A fitted model's guesses.

At the ML-r²SCAN+rVV10 with HSE06 band edges level, the Pb(111)–In2O3(0001) (corundum type) interface shows an electron barrier of -0.31 eV. At the ML-r²SCAN+rVV10 with HSE06 band edges level, the Zr(0001)–orthorhombic perovskite-type LaGaO3(120) interface shows an electron barrier of 1.58 eV. At the ML-r²SCAN+rVV10 with HSE06 band edges level, the Al3Sc(111)–rock salt-type CaO(110) interface shows an electron barrier of 1.38 eV. At the ML-r²SCAN+rVV10 with HSE06 band edges level, CuZn(110) on KBr(001) (rock salt structure) shows an electron barrier of 2.96 eV.